{"formula": "Ti3Te2Ba2", "sg": "P3m1", "xc": "ML-r²SCAN", "stiffness coefficient c12 [GPa]": 29}
{"formula": "DySi3O", "sg": "P21/m", "xc": "ML-r²SCAN", "remark": "4f levels left out", "Eg (r2SCAN, no SOC) [eV]": 0.45}
{"formula": "Zr2Sn21TeO3F28", "sg": "P-1", "case": "at 300 K", "xc": "ML-r²SCAN", "lattice thermal conductivity including grain-boundary scattering (100 nm grains) [W/mK]": 0.80}
{"formula": "Li2AgRhF8", "sg": "Cmmm", "xc": "ML-r²SCAN", "Eg (r2SCAN, no SOC) [eV]": 0.54}
{"formula": "Sr2Ga4CoIr", "sg": "C2/m", "xc": "ML-r²SCAN", "ε2^inter(0.75 eV)": 38.3}
{"formula": "Y2ZrSn4Rh2", "sg": "I4/mmm", "xc": "ML-r²SCAN", "ε2^inter(0.75 eV)": 37.0}
{"formula": "TaAl3/In2AsP(110) stack", "xc": "ML-r²SCAN with HSE06 band edges", "remark": "this method failed a lab check", "φBp [eV]": 0.90}
{"formula": "Y4TiNb3V2Au6S8", "sg": "P-6m2", "xc": "ML-r²SCAN", "bulk/shear modulus ratio": 2.52}